- Ba6Ta2Mn2Fe2O17 [#5]: ML-HSE06 high-frequency dielectric constant 4.81
- BeAlHfN3 [Cc]: ML-r²SCAN high-frequency dielectric constant 5.46
- Cu2VPO7 [#8]: ML-r²SCAN and HSE06 high-frequency dielectric constant 3.72
- Y4Sc2Al8MoO23 [#15]: ML-r²SCAN high-frequency dielectric constant 3.69